formula, space group, case, functional, vacuum work function [eV]
W3Au2Si6, Immm, (011) surface, ML-r2SCAN, 4.92